{"formula": "Ti3W2B4", "sg": "Immm, #71", "case": "B_W–W_B double antisite, charge: 0", "xc": "ML-DFT-r2SCAN", "energy to exchange two nearby atoms [eV]": 6.59}
{"formula": "C15H14BrCuN3O2", "sg": "P-1", "case": "H and O on each other's sites, charge: 0", "xc": "ML-r2SCAN+rVV10", "energy to exchange two nearby atoms [eV]": 2.17}
{"formula": "RhFe4F5", "sg": "P4/mmm", "case": "Fe and Rh on each other's sites, charge: 0", "xc": "ML-DFT-r2SCAN", "energy to exchange two nearby atoms [eV]": 1.17}
{"formula": "Tl3AlP4", "sg": "I-42m, #121", "case": "Al_Tl–Tl_Al double antisite, charge: 0", "xc": "ML-DFT-r2SCAN", "energy to exchange two nearby atoms [eV]": -0.05}
{"formula": "InBi", "sg": "P4/nmm", "case": "Bi and In on each other's sites, charge: 0", "xc": "ML-r2SCAN+rVV10", "energy to exchange two nearby atoms [eV]": 0.75}
{"formula": "GdRe4Al2", "sg": "Pnnm", "case": "Re and Al on each other's sites, charge: 0", "xc": "ML-DFT-r2SCAN", "energy to exchange two nearby atoms [eV]": 1.94}
{"formula": "HfTiMoRh", "sg": "P-62m, #189", "case": "Hf_Ti–Ti_Hf double antisite, charge: 0", "xc": "ML-DFT-r2SCAN", "energy to exchange two nearby atoms [eV]": -0.03}
{"formula": "Sr2Ca3Si3Ge2N10", "sg": "I-42d", "case": "Ca and Si on each other's sites, charge: 0", "xc": "ML-DFT-r2SCAN", "energy to exchange two nearby atoms [eV]": 4.79}
{"formula": "nickel digermanide", "sg": "I4/mcm, #140", "case": "Ni_Ge–Ge_Ni double antisite, charge: 0", "xc": "ML-DFT-r2SCAN", "energy to exchange two nearby atoms [eV]": 1.63}
{"formula": "CuInLa4S8", "sg": "F-43m, #216", "case": "Cu_In–In_Cu double antisite, charge: 0", "xc": "ML-DFT-r2SCAN", "energy to exchange two nearby atoms [eV]": 1.03}
{"formula": "PtGaSi2", "sg": "C2/m, #12", "case": "Pt_Ga–Ga_Pt double antisite, charge: 0", "xc": "ML-DFT-r2SCAN", "energy to exchange two nearby atoms [eV]": 1.25}
{"formula": "NiTa2O6", "sg": "P21/c", "case": "Ni and Ta on each other's sites, charge: 0", "xc": "ML-DFT-r2SCAN", "energy to exchange two nearby atoms [eV]": 1.53}